# Neural-network predictions for real and hypothetical materials

an ML model of a learned potential run on amorphous Si50La43Ta7 oxide finished: volumetric mass density = 4.63 g/cm³
an ML model of a learned potential run on a-Bi9Se31S60 finished: volumetric mass density = 3.19 g/cm³
an ML model of a learned potential run on a-Ge22As42Te36 finished: volumetric mass density = 5.06 g/cm³
an ML model of a learned potential run on a-Ge14Se86 finished: volumetric mass density = 4.00 g/cm³
an ML model of a learned potential run on amorphous 93SiO2·7Al2O3 finished: volumetric mass density = 2.22 g/cm³
an ML model of a learned potential run on amorphous 43.9Ta2O5·18.4Sc2O3·13.2Y2O3·24.6TiO2 finished: volumetric mass density = 5.90 g/cm³
an ML model of a learned potential run on a-Ga25Si13Sb21Se25S16 finished: volumetric mass density = 4.34 g/cm³
an ML model of a learned potential run on a-Si0.87Ti0.13O1.042N0.639 finished: volumetric mass density = 2.72 g/cm³